Surrogate-model predictions

{"compound": "CaF2", "space_group": "Fm-3m, cubic", "system": "F-site N neighboring Ca-site Sb", "method": "surrogate hybrid DFT (HSE06)", "binding energy of the complex (positive if bound) for (N_F-Sb_Ca)^4+ formed from N_F^3+ + Sb_Ca^1+ [eV]": -0.9}
{"compound": "beta-Ga2O3", "system": "O-site P neighboring the Ni interstitial", "method": "ML-estimated hybrid DFT (HSE06)", "binding energy of the complex (positive if bound) for (P_O-Ni_i)^5+ formed from P_O^3+ + Ni_i^2+ [eV]": -1.19}
{"compound": "cassiterite (SnO2)", "system": "O-site C neighboring the H interstitial", "method": "surrogate hybrid DFT (HSE06)", "binding energy of the complex (positive if bound) for (C_O-H_i)^7+ formed from C_O^6+ + H_i^1+ [eV]": -1.63}
{"compound": "ZnO", "system": "Zn-site Re neighboring the Co interstitial", "method": "ML-estimated hybrid DFT (HSE06)", "binding energy of the complex (positive if bound) for (Re_Zn-Co_i)^4+ formed from Re_Zn^2+ + Co_i^2+ [eV]": -1.55}
{"compound": "2H-MoS2", "space_group": "P63/mmc", "system": "Nb on Mo's site next to a vacancy of Mo", "method": "ML-predicted hybrid DFT (HSE06)", "binding energy of the complex (positive if bound) for n-type limit, EF = Ec [eV]": -0.66}
{"compound": "antiferrodistortive SrTiO3", "system": "Ti-site Si neighboring the Ti vacancy", "method": "surrogate hybrid DFT (HSE06)", "binding energy of the complex (positive if bound) for (Si_Ti-V_Ti)^0 formed from Si_Ti^0 + V_Ti^0 [eV]": 0.22}
{"compound": "4H-SiC", "system": "C-site Cr neighboring C-site Ga", "method": "ML-hybrid DFT (HSE06)", "binding energy of the complex (positive if bound) for (Cr_C-Ga_C)^1- formed from Cr_C^0 + Ga_C^1- [eV]": 0.21}
{"compound": "Ge", "system": "substitutional Zn neighboring the Fe interstitial", "method": "ML-predicted hybrid DFT (HSE06)", "binding energy of the complex (positive if bound) for (Zn_Ge-Fe_i)^0 formed from Zn_Ge^2- + Fe_i^1+ + h⁺ [eV]": 1.03}
{"compound": "alpha-Al2O3", "space_group": "R-3c, rhombohedral", "system": "O-site C neighboring the F interstitial", "method": "estimated hybrid DFT (HSE06)", "binding energy of the complex (positive if bound) for (C_O-F_i)^3- formed from C_O^2- + F_i^1- [eV]": -0.14}
{"compound": "monoclinic ZrO2", "space_group": "P21/c", "system": "vacancy of Zr next to interstitial Ni", "method": "surrogate hybrid DFT (HSE06)", "binding energy of the complex (positive if bound) for (V_Zr-Ni_i)^3- formed from V_Zr^4- + Ni_i^1+ [eV]": 2.95}
{"compound": "Si2N2O", "space_group": "Cmc21", "system": "Ca on Si's site next to Se on O's site", "method": "ML-predicted hybrid DFT (HSE06)", "binding energy of the complex (positive if bound) for (Ca_Si-Se_O)^0 formed from Ca_Si^0 + Se_O^0 [eV]": 2.54}
{"compound": "anatase TiO2", "space_group": "I41/amd, tetragonal", "system": "Ti-site Ca neighboring the F interstitial", "method": "estimated hybrid DFT (HSE06)", "binding energy of the complex (positive if bound) for neutral defects [eV]": 1.08}
{"compound": "ordered Hf0.5Zr0.5O2", "space_group": "Pc, monoclinic", "system": "Zr-site Mn neighboring Zr-site Sc, an ordered alloy", "method": "ML-estimated hybrid DFT (HSE06)", "binding energy of the complex (positive if bound) for neutral defects [eV]": 0.6}
{"compound": "wurtzite GaN", "space_group": "P63mc", "system": "Cl on N's site next to interstitial Fe", "method": "ML-predicted hybrid DFT (HSE06)", "binding energy of the complex (positive if bound) for (Cl_N-Fe_i)^0 formed from Cl_N^0 + Fe_i^0 [eV]": 0.3}
{"compound": "rutile GeO2", "system": "Ge-site As neighboring O-site Te", "method": "ML-predicted hybrid DFT (HSE06)", "binding energy of the complex (positive if bound) for (As_Ge-Te_O)^3+ formed from As_Ge^1+ + Te_O^2+ [eV]": -0.46}
{"compound": "baddeleyite-type HfO2", "system": "Hf-site Ti neighboring the Cr interstitial", "method": "ML-estimated hybrid DFT (HSE06)", "binding energy of the complex (positive if bound) for neutral defects [eV]": 0.95}
{"compound": "AlN", "system": "Al-site Li neighboring the Co interstitial", "method": "surrogate hybrid DFT (HSE06)", "binding energy of the complex (positive if bound) for (Li_Al-Co_i)^0 formed from Li_Al^1- + Co_i^1+ [eV]": 2.94}
{"compound": "Si", "system": "Fe interstitial neighboring the vanadium interstitial", "method": "ML-predicted hybrid DFT (HSE06)", "binding energy of the complex (positive if bound) for p-type limit, EF = Ev [eV]": -0.19}
{"compound": "2H-WSe2", "system": "Se-site F neighboring the N interstitial", "method": "ML-estimated hybrid DFT (HSE06)", "binding energy of the complex (positive if bound) for neutral defects [eV]": 1.44}
{"compound": "CuAu-type In0.5Ga0.5As", "system": "Cl interstitial neighboring the H interstitial, an ordered alloy", "method": "surrogate hybrid DFT (HSE06)", "binding energy of the complex (positive if bound) for (Cl_i-H_i)^0 formed from Cl_i^1- + H_i^1+ [eV]": 0.82}
{"compound": "alpha-SnO", "space_group": "P4/nmm, tetragonal", "system": "Sn-site As neighboring Sn-site Hf", "method": "surrogate hybrid DFT (HSE06)", "binding energy of the complex (positive if bound) for (As_Sn-Hf_Sn)^1- formed from As_Sn^1- + Hf_Sn^0 [eV]": 0.21}
{"compound": "ZrSiO4", "space_group": "I41/amd, tetragonal", "system": "Si-site Ca neighboring Zr-site Lu", "method": "ML-hybrid DFT (HSE06)", "binding energy of the complex (positive if bound) for p-type limit, EF = Ev [eV]": 0.46}
{"compound": "GaSb", "system": "Ga-site W neighboring the Sb vacancy", "method": "ML-predicted hybrid DFT (HSE06)", "binding energy of the complex (positive if bound) for (W_Ga-V_Sb)^0 formed from W_Ga^1+ + V_Sb^1- [eV]": 1.1}
{"compound": "InP", "system": "In-site W neighboring In-site Zn", "method": "ML-estimated hybrid DFT (HSE06)", "binding energy of the complex (positive if bound) for (W_In-Zn_In)^0 formed from W_In^1+ + Zn_In^1- [eV]": 0.33}